Approximate values from a learned model (not first-principles results):

At the ML-r²SCAN+rVV10 with HSE06 band edges level, CuAu (101) on WO<sub>3</sub> (−101) (monoclinic tungsten trioxide type) shows an electron Schottky barrier of 0.06 eV.

According to ML-r²SCAN+rVV10 with HSE06 band edges, nickel on the mercury site in Ag2HgSnTe3S (Cm) (under the most favorable growth conditions for the defect) (remark: further charges may be stable) has a formation energy (E<sub>F</sub> = E<sub>g</sub>/2) of 0.98 eV.

According to an ML model of a dielectric-dependent hybrid with spin–orbit coupling, a β-Ga<sub>2</sub>O<sub>3</sub>/β-Al<sub>1.5</sub>Ga<sub>0.5</sub>O<sub>3</sub> heterostructure grown on β-Al<sub>0.5</sub>In<sub>0.25</sub>Ga<sub>1.25</sub>O<sub>3</sub>(010) (remark: this method failed a lab check) has a valence-band offset (β-Ga<sub>2</sub>O<sub>3</sub> minus β-Al<sub>1.5</sub>Ga<sub>0.5</sub>O<sub>3</sub>) of 0.15 eV.

At the ML-r²SCAN+rVV10 level, Li<sub>2</sub>Cd<sub>3</sub>BeIn<sub>2</sub>Te<sub>8</sub> (P321, no. 150) shows a bulk modulus of 35.3 GPa.

According to ML-r2SCAN meta-GGA, Sc16Si5Ge5 (P-3m1) has a bulk resistivity at room temperature of 126 μΩ-cm.

At the ML-r²SCAN+rVV10 level, SrPb2(BO3)2 (P-3) shows a hole mass of 3.20 m0.

At the ML-HSE06 hybrid DFT level, NaPdF<sub>3</sub> (P-1, no. 2) shows a predicted band-gap energy of 3.27 eV.

According to an ML model of a learned potential, melt-quenched amorphous Si<sub>0.53</sub>Al<sub>0.27</sub>Y<sub>0.2</sub>O<sub>0.94</sub>N<sub>0.55</sub> has a density of 3.36 g/cm³.

According to ML-HSE06 with spin–orbit coupling, an Al<sub>0.1875</sub>Ga<sub>0.8125</sub>P/InAs heterostructure grown on GaSb(110) (remark: this method failed a lab check) has a valence-band offset (Al<sub>0.1875</sub>Ga<sub>0.8125</sub>P minus InAs) of 0.00 eV.

According to ML-r2SCAN meta-GGA, LiBaLuS<sub>3</sub> (C2/m, no. 12) has a static ε<sub>r</sub> of 15.0.

At the ML-r2SCAN meta-GGA level, the GaN (0001)–VSn<sub>2</sub> interface shows an interfacial energy γ of 1.28 J m⁻².

At the ML-HSE06 hybrid DFT level, FrLiF<sub>2</sub> (C2/c, no. 15) shows a predicted band-gap energy of 7.54 eV.

At the ML-PBEsol with spin–orbit coupling level, ZrSc<sub>4</sub>MoBrN<sub>5</sub> (C2/m, no. 12) shows a bulk resistivity at room temperature of 69 μΩ-cm.

According to ML-r²SCAN+rVV10, Cs<sub>4</sub>K<sub>2</sub>Si<sub>3</sub>Te<sub>9</sub> (P4<sub>2</sub>/m, no. 84) has an enthalpy of formation of -0.85 eV atom⁻¹.

At the ML-HSE06 hybrid DFT level, a Se-on-Al antisite defect (Se<sub>Al</sub>) in Al<sub>2</sub>SiSe (I-42d, no. 122) (remark: further charges may be stable) shows an E(0/+1) - E<sub>VBM</sub> of 0.32 eV.

At the ML-r²SCAN+rVV10 level, melt-quenched amorphous Li<sub>2</sub>O–ZrO<sub>2</sub> (75.4 mol% Li<sub>2</sub>O, 24.6 mol% ZrO<sub>2</sub>) (remark: a learned potential made the glass) shows a Young's modulus of elasticity of 83 GPa.